These calculated values have been blurred a little, so none is exact

## MgO (Fm-3m), F migration by the interstitial mechanism, rock-salt, charge -1
approximate r2SCAN results
migration barrier (in all three dimensions): 0.73 eV

## ordered Hf₀.₅Zr₀.₅O₂ (No. 7), Mg–Y complex (Mg(Hf)–Y(Hf)), ordered alloy structure
approximate HSE06 results
remark: Mg_Hf–Y_Hf can rearrange into a lower defect; the host may rearrange around Mg_Hf(0)
binding energy (positive if they attract) (Mg_Hf(0) + Y_Hf(-1) → Mg_Hf–Y_Hf(-1)): 1.33 eV

## baddeleyite-type hafnia, Ca–La complex (Ca(Hf)–La(Hf))
approximate HSE06 results
remark: the host may rearrange around Ca_Hf–La_Hf(0); the host may rearrange around Ca_Hf(0); the host may rearrange around La_Hf(+2)
binding energy (positive if they attract) (Fermi level at the host's own trapped hole's level): 0.4 eV

## α-aluminum oxide, Y–vacancy complex (Y(Al)–Va(Al))
approximate HSE06 results
remark: Y_Al–v_Al(+1) can rearrange into a lower defect; the host may rearrange around Y_Al–v_Al(+1); Y_Al–v_Al can rearrange into a lower defect
transition level above valence band (+1/0): 0.74 eV

## 4H-silicon carbide, N–vacancy complex (N(C)–Va(C))
approximate HSE06 results
binding energy (positive if they attract) (N_C(+1) + v_C(-2) → N_C–v_C(-1)): 2.01 eV

## InGaZnO4 (P2/m), Sn on In's site next to a vacancy of Ga, an ordered alloy
approximate HSE06 results
remark: Sn_In–v_Ga(+2) can rearrange into a lower defect; the host may rearrange around Sn_In–v_Ga(+2); the host may rearrange around Sn_In–v_Ga(+1)
transition level above valence band (+2/+1): 0.09 eV

## monoclinic gallium(III) oxide, Li–vacancy complex (Li(Ga)–Va(O))
approximate HSE06 results
binding energy (positive if they attract) (Li_Ga(-1) + v_O(+2) → Li_Ga–v_O(+1)): 1.63 eV

## h-boron nitride, Be–N complex (Be(B)–N(B))
approximate HSE06 results
transition level above valence band (0/-1): 3.44 eV

## diamond (carbon), Si–Sn complex (Si(C)–Sn(C))
approximate HSE06 results
transition level above valence band (+2/+1): 1.07 eV

## aluminum nitride, Ga–vacancy complex (Ga(Al)–Va(Al))
approximate HSE06 results
remark: Ga_Al–v_Al can rearrange into a lower defect
transition level above valence band (+1/0): 1.2 eV

## zinc oxide, Al–Mg complex (Al(Zn)–Mg(Zn))
approximate HSE06 results
binding energy (positive if they attract) (Fermi level at the conduction band's bottom): 0.15 eV

## monoclinic zirconium dioxide, Ti–vacancy complex (Ti(Zr)–Va(O))
approximate HSE06 results
binding energy (positive if they attract) (Ti_Zr(-1) + v_O(0) → Ti_Zr–v_O(-1)): 0.19 eV

## GeO2 (P3121), Na migration by the interstitial mechanism, α-quartz, charge +1
approximate r2SCAN results
remark: 1 of the search's elastic bands or relaxations gave no result, which could hide a lower path
migration barrier (along [0 0 1]): 0.03 eV

## wurtzite GaN (P63mc), Be on Ga's site next to P on N's site
approximate HSE06 results
remark: Be_Ga–P_N can rearrange into a lower defect
binding energy (positive if they attract) (Be_Ga(0) + P_N(+1) → Be_Ga–P_N(+1)): 1.48 eV